Surrogate-model predictions

P42/mnm CrO2(101) on Pmmn TaNi3(100) by ML-predicted r²SCAN+rVV10 => work of separation 3.3 J/m²
trigonal HfTe₂(0001)/tetragonal CoSn₂(101) by ML-predicted r²SCAN+rVV10 => work of separation 0.36 J/m²
Im-3m Na(100) on Pm-3m Ba3SnO(100) by ML-predicted r²SCAN+rVV10 => work of separation 0.73 J/m²
fcc Pd(111)/C40 TaGe₂(10-11) by ML-predicted r²SCAN+rVV10 => work of separation 3.81 J/m²
trigonal MgBe₂N₂(10-11)/InSe(0001) [P-6m2] by ML-predicted r²SCAN+rVV10 => work of separation 0.33 J/m²
cubic Ir(110)/tetragonal Bi₂O₂Se(103) by ML-predicted r²SCAN+rVV10 (remark: this method failed a lab check: work of separation) => work of separation 2.31 J/m²
tetragonal TiAl₃(001)/orthorhombic LaRh(001) by ML-predicted r²SCAN+rVV10 => work of separation 3.1 J/m²
orthorhombic Na₂PtO₂(011)/λ-NdBO₃(100) by ML-predicted r²SCAN+rVV10 => work of separation 0.72 J/m²
hexagonal MnTe(10-10)/rhombohedral Sr₂NBr(0001) by ML-predicted r²SCAN+rVV10 => work of separation 0.82 J/m²
tetragonal Fe₂B(001)/SiO₂(100) [I-42d] by ML-predicted r²SCAN+rVV10 (remark: this method failed a lab check: work of separation) => work of separation 2.15 J/m²
NaCl-type ThSe(100)/cubic GeTe(100) by ML-predicted r²SCAN+rVV10 (remark: this method failed a lab check: work of separation) => work of separation 1.64 J/m²
Cmcm NiB(110) on P63/mmc Co(10-11) by ML-predicted r²SCAN+rVV10 => work of separation 3.95 J/m²
orthorhombic NiGe(101)/Ruddlesden-Popper Ba₂ZrS₄(110) by ML-predicted r²SCAN+rVV10 (remark: this method failed a lab check: work of separation) => work of separation 1.28 J/m²
trigonal HfTe₂(0001)/tetragonal VNi₃(001) by ML-predicted r²SCAN+rVV10 => work of separation 1.46 J/m²
bcc Cr(110)/orthorhombic SrSnO₃(010) by ML-predicted r²SCAN+rVV10 (remark: this method failed a lab check: work of separation) => work of separation 3.54 J/m²
orthorhombic Pt₂Ge₃(100)/cubic LaPd₃(100) by ML-predicted r²SCAN+rVV10 => work of separation 3.4 J/m²
tetragonal TaMoN(001)/hexagonal Ti(10-11) by ML-predicted r²SCAN+rVV10 => work of separation 3.35 J/m²
tetragonal SrGa₄(112)/SiC(100) [F-43m] by ML-predicted r²SCAN+rVV10 (remark: this method failed a lab check: work of separation) => work of separation 2.98 J/m²
R-3c Ni3C(01-12) on R-3c NaNO3(0001) by ML-predicted r²SCAN+rVV10 (remark: this method failed a lab check: work of separation) => work of separation 0.72 J/m²
trigonal MgBr₂(0001)/cubic CeO₂(111) by ML-predicted r²SCAN+rVV10 => work of separation 0.34 J/m²
fcc Pt(100)/tetragonal Ta₂Si(211) by ML-predicted r²SCAN+rVV10 => work of separation 5.65 J/m²
B2 TiTc(111)/cubic AlSb(111)A by ML-predicted r²SCAN+rVV10 (remark: this method failed a lab check: work of separation) => work of separation 3.85 J/m²
antiperovskite Ti₃AlC(100)/cubic HfW₂(100) by ML-predicted r²SCAN+rVV10 => work of separation 4.21 J/m²
C15 YRh₂(111)/cubic Li₂S(111) by ML-predicted r²SCAN+rVV10 (remark: this method failed a lab check: work of separation) => work of separation 1.5 J/m²
cubic Laves phase ZrW₂(111)/monoclinic Ta₂O₅(100) by ML-predicted r²SCAN+rVV10 (remark: this method failed a lab check: work of separation) => work of separation 2.64 J/m²
Pnnm OsP2(101) on P63/mmc LaSeF(10-10) by ML-predicted r²SCAN+rVV10 => work of separation 0.64 J/m²
cubic HfRu(100)/hexagonal Hf(10-11) by ML-predicted r²SCAN+rVV10 => work of separation 5.69 J/m²
C15 LuIr₂(111)/cubic Cu₃Au(100) by ML-predicted r²SCAN+rVV10 => work of separation 3.81 J/m²
cubic Pd₃Sn(111)/trigonal SrMg₂Sb₂(0001) by ML-predicted r²SCAN+rVV10 (remark: this method failed a lab check: work of separation) => work of separation 1.39 J/m²
orthorhombic CuTe(001)/rhombohedral KTbS₂(10-11) by ML-predicted r²SCAN+rVV10 (remark: this method failed a lab check: work of separation) => work of separation 0.2 J/m²
Ni(111) on top of BeO(11−20) by ML-predicted r²SCAN+rVV10 (remark: this method failed a lab check: a work of adhesion's change between two substrates) => work of separation 0.91 J/m²
cubic LuMg(100)/cubic MgPd(100) by ML-predicted r²SCAN+rVV10 => work of separation 3.74 J/m²